According to ML-HSE, YMg15ScSi7O32 (Cm, no. 8) has a predicted band gap of 6.54 eV.
According to ML-DD-r2SCANH with spin-orbit coupling, C8H8O5 (P-1, no. 2) has a predicted band gap of 6.12 eV.
At the ML-HSE level, Sr3Zr2O5S2 (Cmc21, no. 36) shows a predicted band gap of 3.82 eV.
According to ML-GW (G0W0 from r2SCAN), SrCa3O4 (Cmmm, no. 65) has a predicted band gap of 6.08 eV.